Estimates from a network trained on simulations (not first-principles results):

Q: What does ML-r²SCAN with HSE06's shift give for As–Sb–Se–S glass (17 at.% As, 10 at.% Sb, 69 at.% Se and 4 at.% S) (remark: a learned potential made the glass; this method failed a lab check)?
A: The estimated Tauc gap is 1.40 eV.

Q: What does ML-r²SCAN+U give for KCoTc2O8 [P-3]?
A: The G is 17.4 GPa.

Q: What does ML-r²SCAN+rVV10 give for SrThAs2 [R-3m]?
A: The bulk modulus is 66 GPa.

Q: What does ML-r²SCAN+rVV10 give for AlMgPOx glass (Al:Mg:P = 54:38:8) (remark: a learned potential made the glass)?
A: The modulus of elasticity is 126 GPa.

Q: What does ML-r²SCAN give for K2Tl2SnO6 [C2/m] (remark: without LO-TO splitting)?
A: The highest phonon wavenumber at q = 0 (without LO–TO splitting) is 515 1/cm.

Q: What does ML-r²SCAN give for FeRhSeGe (111) [I-4m2]?
A: The surface energy per unit area is 0.65 J m-2.

Task: estimate the ML-r²SCAN result for TlCdBiSe3 [R-3m].
Answer: estimated band-gap energy 0.70 eV

Q: What does ML-r²SCAN+rVV10 give for bilayer LaGaSe3 (remark: this method failed a lab check)?
A: The separation work is 0.310 J m-2.

Task: estimate the ML-r²SCAN result for BaZr2O2N2 [P21/c].
Answer: bulk modulus 125 GPa

Q: What does ML-r²SCAN+rVV10 give for Pd8B3Ag5 (01-15) [R-3m]?
A: The surface energy per unit area is 1.65 J m-2.

Q: What does ML-r²SCANh give for Ba3MgTiMoO9 [P3m1] (remark: without LO-TO splitting)?
A: The highest phonon wavenumber at q = 0 (without LO–TO splitting) is 815 1/cm.

Task: estimate the ML-r²SCAN+rVV10 with HSE06 band edges result for the trigonal MgCl2(0001)/orthorhombic Si2N2O(010) heterointerface.
Answer: hole barrier from MgCl2 into Si2N2O -1.72 eV

Q: What does an ML model of a dielectric-dependent hybrid + spin-orbit coupling give for the LaAl0.25In0.75O3–PbZr0.75Sn0.25O3 heterointerface on a (001) SrTiO3 substrate (remark: this method failed a lab check)?
A: The electron barrier from LaAl0.25In0.75O3 into PbZr0.75Sn0.25O3 is -1.80 eV.

Q: What does ML-r²SCAN give for ZnBeS2 (100) [Pna21] (from the bulk band edges)?
A: The ionisation energy is 6.51 eV.

Task: estimate the ML-r²SCAN with HSE06 band edges result for the VSi2/3C-SiC(110) interface (remark: this method failed a lab check).
Answer: electron Schottky barrier 0.51 eV

Task: estimate the ML-r²SCAN result for SrLaCuN2 [P-3m1].
Answer: r2SCAN high-frequency relative permittivity 8.3

Task: estimate the ML-r²SCAN+rVV10 with HSE06 band edges result for Pt3Sn(111) on Nb2O5(111).
Answer: electron Schottky barrier 0.87 eV

Task: estimate the ML-r²SCAN result for Fe2Au2Ge [P4/mbm].
Answer: bulk modulus 128 GPa

Task: estimate the ML-HSE result for Cs3NaZn2H8 [P-3m1].
Answer: estimated band-gap energy 4.81 eV

Task: estimate the ML-r²SCAN+rVV10 with HSE06 band edges result for the Cu(110)/single-layer PtS2 contact (remark: this method failed a lab check).
Answer: electron Schottky barrier 0.99 eV

Task: estimate the ML-r²SCANh result for Na2AgPS4 [P21].
Answer: high-frequency relative permittivity 4.25

Q: What does ML-r²SCAN give for Lu2Pb2O7 [P-1]?
A: The r2SCAN high-frequency relative permittivity is 5.30.

Task: estimate the ML-r²SCAN+rVV10 with HSE06 band edges result for W(110) on WO3(010).
Answer: electron Schottky barrier -0.15 eV

Task: estimate the ML-r²SCAN result for Zr2Ru [Cmcm].
Answer: G 64 GPa

Q: What does ML-r²SCAN give for Y at infinite dilution in elemental ruthenium [Fm-3m]?
A: The solution energy referenced to the solute's elemental chemical potential is 1.07 eV.

Q: What does ML-r²SCAN give for Ca5AcHfMg14Ir [Pmm2]?
A: The estimated band-gap energy is 0.00 eV.

Q: What does ML-r²SCAN give for Ni12Be5GaSi6 [C2]?
A: The bulk modulus is 207 GPa.

Task: estimate the ML-r²SCAN result for MnCo2Ni3 [Cmmm].
Answer: plasma frequency 6.07 eV

Q: What does ML-r²SCAN+rVV10 with HSE06 band edges give for Os(0001) on Mg-ended KMgF3(001) (cubic perovskite structure)?
A: The electron Schottky barrier is 5.12 eV.

Task: estimate the ML-r²SCAN+rVV10 with HSE06 band edges result for the Cu(111)/single-layer SnSe contact (remark: this method failed a lab check).
Answer: electron Schottky barrier 0.71 eV

Task: estimate the ML-r²SCAN result for Sb3O4Br [P2/c] (remark: without LO-TO splitting).
Answer: highest phonon wavenumber at q = 0 (without LO–TO splitting) 732 1/cm

Q: What does ML-r²SCAN give for BaMnTaN3 [I4mm]?
A: The E_form is -1.09 eV atom⁻¹.